Surrogate-model predictions for materials that may not exist.

CuTl7Te (P-6m2); ML-DFT (PBEsol); resistivity ρ at 300 K 51 μΩ·cm